We used a machine-learned model to estimate what the named method would give for every value below; these are not calculations or measurements. Some random noise has been added.

What does ML-estimated r2SCAN+rVV10 give for the work of separation after relaxation of Rh(111) deposited over H at a coverage of 2/3 ML on olivine-type BeAl2O4(100) (remark: this method failed a lab check: a work of adhesion's change between two substrates)? 1.26 J/m².
The interfacial work of separation obtained with ML-estimated r2SCAN+rVV10 for Mo(110) in contact with ZrO2(001) (tetragonal zirconia structure) across an interface containing 12.2 S atoms per square nanometre (remark: this method failed a lab check: a work of adhesion's change between two substrates) is about 0.2 J/m².
For the relaxed adhesion energy (work per area to split the interface, minimized over which surface keeps the impurity) for an overlayer of TiN(001) on ThO2(110) (fluorite structure) with 6.0e14 atoms/cm² of O at the buried interface (remark: this method failed a lab check: a work of adhesion's change between two substrates), the ML-estimated r2SCAN+rVV10 value is about 1.6 J/m2.
The ML-estimated r2SCAN+rVV10 result for the relaxed work of separation (impurity left on the energetically preferred surface) of Ni(111)/PtCoO2(01-12) (delafossite structure) with Cl at 0.38 monolayer coverage between film and substrate (remark: this method has passed no lab check, and failed one on pairs that react) is 0.46 J/m².
For the interface between AgMg(110) and Mg-ended aluminium diboride-type MgB2(0001) containing a sheet density of 5.6e14 Si atoms per cm² (remark: not checked against measurements), the work of separation after relaxation expected from ML-estimated r2SCAN is 1.7 J/m2.
The value we adopt for the ML-estimated r2SCAN relaxed separation energy per unit area of Na(110) in contact with N-ended tungsten carbide-type TaN(0001) across an interface containing H impurities at 4.5e14 cm⁻² (remark: not checked against measurements) is 1.5 J/m².
With the ML-estimated r2SCAN functional, the separation energy per unit area (after relaxation, impurity kept on the side that minimizes the energy) for the Pd(111)/ZrO2(001) (tetragonal zirconia structure) interface after the addition of Cl at a coverage of 0.33 ML (remark: not checked against measurements) works out to 0.0 J/m2.
Result for TiN(001) on C49-type TiSi2(001) with 12.7 F atoms per square nanometre where the two meet (remark: this method has passed no lab check, and failed one on pairs that react), ML-estimated r2SCAN+rVV10 level, work of separation (relaxed separated slabs minus the joined interface, per unit area, with the impurity on its preferred side): about 1.3 J/m².
Note that the ML-estimated r2SCAN film-substrate work of separation (including relaxation, with the impurity remaining on the surface where it is more stable) for RuO2(101) (rutile structure) covered first with 0.70 ML of S and then with Pt(001) (remark: not checked against measurements) is about 0.0 J/m².
Using ML-estimated r2SCAN+rVV10, we find that the work of separation after relaxation for the Cu(111)-on-ilmenite-type ZnTiO3(0001) interface carrying F at a dose of 9.0e14 cm^-2 (remark: this method failed a lab check: a work of adhesion's change between two substrates) is 0.87 J/m².
Property: relaxed separation work (lower of the values for leaving the impurity on the film or on the substrate); system: CoAl(110) deposited over C at 5.7 atoms per nm² on rock salt-type MgO(001) (remark: not checked against measurements); ML-estimated r2SCAN value: 0.5 J/m2.
At the ML-estimated r2SCAN level, the interfacial work of separation (both surfaces relaxed, impurity retained by the one that binds it more strongly) for Pt(111) on fluorite-type SrF2(110) with a sheet density of 5.7e14 O atoms per cm² between them (remark: not checked against measurements) is 0.0 J/m2.
